Estimates, from a fitted model

For each compound: ML-estimated bulk modulus [GPa]; ML-estimated volume per atom [Å³ per atom]; ML-estimated highest phonon frequency [cm⁻¹]
Ag$_{3}$O$_{17}$Pt$_{4}$Se$_{3}$Yb$_{7}$ 134 13.7 631
CuO$_{4}$Sc$_{2}$ (#139) 157 11.0 670
LiErSe2O8 81 12.5 938